Machine-learning estimates, not calculations

## I4/mmm indium (101)/P312 SrGeTeO6 (0001) stack
ML-r²SCAN+rVV10 results
remark: this method failed a lab check: work of separation
work of separation: 1 J/m²

## Fd-3m SrPd2 (111)/Pnnm iron diphosphide (010) stack
ML-r²SCAN+rVV10 results
remark: this method failed a lab check: work of separation
work of separation: 2.4 J/m²

## hafnium (0001) deposited on quartz-structured silica (0001)
ML-r²SCAN+rVV10 results
remark: this method failed a lab check: a work of adhesion's change between two substrates
work of separation: 0.4 J/m²

## Im-3m tantalum (110)/Fd-3m LaRu2 (110) stack
ML-r²SCAN+rVV10 results
work of separation: 4.5 J/m²

## Pnnm FeSe2(101) on Fm-3m NaBr(100)
ML-r²SCAN+rVV10 results
work of separation: 0.5 J/m²

## P6_3/mmc tantalum disulfide (0001)/P6_3/mmc Pt2Si3 (0001) stack
ML-r²SCAN+rVV10 results
work of separation: 1.4 J/m²

## P6_3/mcm Ta5N6 (0001)/Fd-3m germanium (111) stack
ML-r²SCAN+rVV10 results
remark: this method failed a lab check: work of separation
work of separation: 2.4 J/m²

## Fd-3m MgCu2(111) on P63/mmc Nd(0001)
ML-r²SCAN+rVV10 results
work of separation: 2.4 J/m²

## Pm-3m TiTc (100)/Fm-3m mercury polonide (100) stack
ML-r²SCAN+rVV10 results
work of separation: 3 J/m²

## Im-3m Ra(100) on P4/mmm FePt(100)
ML-r²SCAN+rVV10 results
work of separation: 2.6 J/m²

## P6_3/mmc rhenium (0001)/P6_3/mcm Zr5Al3C (10-10) stack
ML-r²SCAN+rVV10 results
work of separation: 4.1 J/m²

## tantalum (110) deposited on TaN-terminated ε-TaN-structured tantalum nitride (0001)
ML-r²SCAN+rVV10 results
remark: this method has passed no lab check, and failed one on pairs that react
work of separation: 4.4 J/m²